Estimates from a network trained on simulations for materials that may not exist (not first-principles results)

Calculations on Ba$_{2}$InRuO$_{6}$ (P2$_{1}$/c) (temperature: 300 K) with ML-DFT (r2SCAN) yield a lattice thermal conductivity without isotope scattering of 3.07 W m-1 K-1.
With an ML model of a dielectric-dependent hybrid with spin–orbit coupling, we obtain for the K$_{0.5}$Ag$_{0.5}$TaO$_{3}$/LaAl$_{0.5}$In$_{0.5}$O$_{3}$ interface, (001) orientation, at the in-plane lattice constant of PrScO$_{3}$ (remark: this method failed a lab check) an electron barrier from K$_{0.5}$Ag$_{0.5}$TaO$_{3}$ into LaAl$_{0.5}$In$_{0.5}$O$_{3}$ of 2.36 eV.
Calculations on the Al$_{0.75}$Ga$_{0.25}$As$_{0.8125}$Sb$_{0.1875}$/InSb interface, (110) orientation, at the in-plane lattice constant of InAs with ML-HSE06 with spin–orbit coupling (remark: this method failed a lab check) yield a hole barrier from Al$_{0.75}$Ga$_{0.25}$As$_{0.8125}$Sb$_{0.1875}$ into InSb of -0.93 eV.
With ML-DD-RSH-CAM, we obtain for Sn$_\text{In}$ in silver indium sulfide (I-42d) (remark: further charges may be stable) a (0/1-) defect level above the top of the valence band of 2.03 eV.
With ML-HSE06 with spin–orbit coupling, we obtain for the Al$_{0.5625}$Ga$_{0.4375}$As$_{0.9375}$Sb$_{0.0625}$/InP interface, (001) orientation, at the in-plane lattice constant of GaAs$_{0.375}$P$_{0.625}$ (remark: this method failed a lab check) a hole barrier from Al$_{0.5625}$Ga$_{0.4375}$As$_{0.9375}$Sb$_{0.0625}$ into InP of 0.16 eV.
With ML-DFT (r2SCAN), we obtain for II-Ni$_{4}$Nb$_{2}$O$_{9}$ a formation enthalpy of -1.99 eV per atom.
Calculations on ordered CaGeAs$_{1.5}$P$_{0.5}$ (C2) with ML-r2SCAN, quasi-harmonic to first order yield an α$_{V}$/3 at 300 K (r2SCAN) of 10.6 ppm/K.
With ML-r2SCAN+rVV10, we obtain for a-Si$_{30.4}$Al$_{8.1}$O$_{38.8}$N$_{22.8}$ (remark: a learned potential made the glass) a modulus of elasticity in tension of 144 GPa.
With ML-DFT (r2SCAN), we obtain for TlAcO$_{3}$ (P2$_{1}$/m) a modulus of rigidity (G) of 30.8 GPa.
With ML-DFT (r2SCAN), we obtain for the (010) PbSiO$_{4}$ surface (P2$_{1}$/c) a γ$_{surf}$ of 0.85 J m-2.
Calculations on monolayer Bi2Te3 on WSi2(110) with ML-r2SCAN+rVV10 with HSE06 band edges (remark: this method failed a lab check) yield a Φ$_{Bn}$ of -0.69 eV.
Calculations on a ReSi contact to c-BN(001) with ML-r2SCAN with HSE06 band edges (remark: this method failed a lab check) yield a Φ$_{Bn}$ of 3.11 eV.